Values estimated by a neural network for known or invented materials:

[ML-r²SCAN] SnZn₄Au₃Y₂ [P4̄m2]: resistivity times mean free path along best axis = 10.4 ×10⁻¹⁶ Ω m²
[ML-r²SCAN] Ti₃Mn₇ [P2₁]: resistivity times mean free path along best axis = 28.8 ×10⁻¹⁶ Ω m²
[ML-r²SCAN] Ti2Ge2Si [P-3m1]: resistivity times mean free path along best axis = 16.3 ×10⁻¹⁶ Ω m²
[ML-r²SCAN] Ti2W3C3 [R-3m]: resistivity times mean free path along best axis = 13.2 ×10⁻¹⁶ Ω m²
[ML-r²SCAN] PtAg₅In₆Zr₂Y₂ [Amm2]: resistivity times mean free path along best axis = 18.4 ×10⁻¹⁶ Ω m²
[ML-r²SCAN] Co₃HfP₂ [C2/m]: resistivity times mean free path along best axis = 29.4 ×10⁻¹⁶ Ω m²
[ML-r²SCAN] Pt₂Pd₁₂Hg₆Ni₄Zn₁₁Y₃ [Pm]: resistivity times mean free path along best axis = 12.8 ×10⁻¹⁶ Ω m²
[ML-r²SCAN] W₄Ta₃Ti [Pmmm]: resistivity times mean free path along best axis = 5.19 ×10⁻¹⁶ Ω m²
[ML-r²SCAN] Al₅Ni₂Mn [I4/mmm]: resistivity times mean free path along best axis = 13.2 ×10⁻¹⁶ Ω m²
[ML-r²SCAN] Pd₅Au₄Ta [P4/mmm]: resistivity times mean free path along best axis = 9.7 ×10⁻¹⁶ Ω m²
[ML-r²SCAN+rVV10] Ta2RhTe6 [C2/m]: resistivity times mean free path along best axis = 17.5 ×10⁻¹⁶ Ω m²
[ML-r²SCAN+rVV10] Bi₃Te₂S₂ [C2/m]: resistivity times mean free path along best axis = 18.9 ×10⁻¹⁶ Ω m²
[ML-r²SCAN] Al₂MnY [R3̄m]: resistivity times mean free path along best axis = 21.9 ×10⁻¹⁶ Ω m²
[ML-r²SCAN] Nb₃ZrPb₄O₁₃ [R3m]: resistivity times mean free path along best axis = 40.7 ×10⁻¹⁶ Ω m²
[ML-r²SCAN] Au₃Zn₂V₃ [I4/mmm]: resistivity times mean free path along best axis = 13.2 ×10⁻¹⁶ Ω m²
[ML-r²SCAN] SnNi₄GaIn₂Sc₂ [P4̄]: resistivity times mean free path along best axis = 13.1 ×10⁻¹⁶ Ω m²